Estimated by a model fitted to DFT

GaAs, mobile interstitial Be carrying total charge 0, zinc-blende by surrogate r2SCAN => hopping barrier for long-range diffusion 0.89 eV
β-Si3N4, interstitially diffusing Ga in charge state +3 by estimated r2SCAN => diffusion barrier 0.09 eV
rutile SnO2, +2 state of interstitial Ta by estimated HSE06 => kinetic barrier to long-range diffusion 1.5 eV
ZnO, Al on interstitial sites in charge state +1, wurtzite by estimated HSE06 => migration enthalpy 1.13 eV
GeO2 (P42/mnm), In_Ge + V_Ge complex with charge -5, rutile by ML-estimated HSE06 => long-range migration barrier 2.53 eV
ZnSe, +2 state of the C interstitial, zinc-blende by estimated HSE06 => activation energy for migration 0.99 eV
wurtzite AlN, +3 state of diffusing Fe interstitials by ML-predicted HSE06 => migration barrier 2.05 eV
InGaAs2 (P-4m2), interstitial W atom, q = 0, ordered zinc-blende by ML-estimated HSE06 => migration enthalpy 0.97 eV
GaP (F-43m), Ni(Ga) diffusing via V(Ga) [-2], zinc-blende by ML-predicted r2SCAN => diffusion barrier 2.14 eV
LiTaO3, interstitially diffusing Ar with charge 0, rhombohedral by surrogate r2SCAN => migration barrier 0.91 eV
BAs (F-43m), Re hopping via vacancies, zinc-blende, on B's site, paired with a vacancy of B, charge 0 by ML-HSE06 => activation energy for migration 3.62 eV
BeO, S_O bound to a nearest-neighbour O vacancy [+2], wurtzite by ML-r2SCAN => long-range migration barrier 2.65 eV